{"compound": "Pd2B/β-Ga2O3(-201) contact", "method": "ML-r2SCAN with HSE06 band edges", "remark": "this method failed a lab check", "electron barrier [eV]": 0.27}
{"compound": "Nb3Ga2 on 4H-SiC(0001)", "method": "ML-r2SCAN with HSE06 band edges", "remark": "this method failed a lab check", "electron barrier [eV]": 1.10}
{"compound": "Rh2Sb/ZnTe(001) contact", "method": "ML-r2SCAN with HSE06 band edges", "remark": "this method failed a lab check", "electron barrier [eV]": 1.41}
{"compound": "VP/GaN(0001) contact", "method": "ML-r2SCAN with HSE06 band edges", "remark": "this method failed a lab check", "electron barrier [eV]": 1.17}
{"compound": "YPt2 on AlP(110)", "method": "ML-r2SCAN with HSE06 band edges", "remark": "this method failed a lab check", "electron barrier [eV]": 0.68}
{"compound": "WC on CdTe(001)", "method": "ML-r2SCAN with HSE06 band edges", "remark": "this method failed a lab check", "electron barrier [eV]": 0.38}
{"compound": "Nb4N5/InGaP2(110) contact", "method": "ML-r2SCAN with HSE06 band edges", "remark": "this method failed a lab check", "electron barrier [eV]": 0.86}
{"compound": "HfPd3/c-BN(110) contact", "method": "ML-r2SCAN with HSE06 band edges", "remark": "this method failed a lab check", "electron barrier [eV]": 2.78}
{"compound": "TiC/H-terminated diamond(001) contact", "method": "ML-r2SCAN with HSE06 band edges", "remark": "this method failed a lab check", "electron barrier [eV]": 4.91}
{"compound": "CuTe/α-Ga2O3(0001) contact", "method": "ML-r2SCAN with HSE06 band edges", "remark": "this method failed a lab check", "electron barrier [eV]": 2.13}
{"compound": "CuS2/GaAs(001) contact", "method": "ML-r2SCAN with HSE06 band edges", "remark": "this method failed a lab check", "electron barrier [eV]": 0.66}
{"compound": "Zr2Cu/Ge(111) contact", "method": "ML-r2SCAN with HSE06 band edges", "remark": "this method failed a lab check", "electron barrier [eV]": 0.47}
{"compound": "ZrAs/β-Ga2O3(100) contact", "method": "ML-r2SCAN with HSE06 band edges", "remark": "this method failed a lab check", "electron barrier [eV]": 0.14}
{"compound": "Hf3Si2/SiGe(110) contact", "method": "ML-r2SCAN with HSE06 band edges", "remark": "this method failed a lab check", "electron barrier [eV]": 0.55}
{"compound": "ScNi/Si(001) contact", "method": "ML-r2SCAN with HSE06 band edges", "remark": "this method failed a lab check", "electron barrier [eV]": 0.17}
{"compound": "TiCu/ZnO(10-10) contact", "method": "ML-r2SCAN with HSE06 band edges", "remark": "this method failed a lab check", "electron barrier [eV]": -0.27}